Q: What does ML-r2SCAN meta-GGA give for ThBaY2N4 in I-4?
A: The total infrared intensity is 12784 km/mol.

Q: What does ML-r2SCAN+U and HSE06 give for Cu2TiO3 in C2/m?
A: The total infrared intensity is 5801 km/mol.

Task: estimate the ML-r2SCAN+U and HSE06 result for TiTaVO6 in Pc.
Answer: total infrared intensity 16681 km/mol

Q: What does ML-r2SCAN meta-GGA give for Ba3LaScO6 in R-3c?
A: The total infrared intensity is 9228 km/mol.

Task: estimate the ML-PBEsol+U result for CaMoO4 in C2/c.
Answer: total infrared intensity 4580 km/mol

Task: estimate the ML-r2SCAN+rVV10 and r2SCAN result for RbH3AsO3F in Cm.
Answer: total infrared intensity 10087 km/mol

Task: estimate the ML-r2SCAN meta-GGA result for Sm2MgV4Sn2O18 in P21/c.
Answer: total infrared intensity 22655 km/mol

Q: What does ML-r2SCAN meta-GGA give for Sc2Se2S in P63/mmc?
A: The total infrared intensity is 3194 km/mol.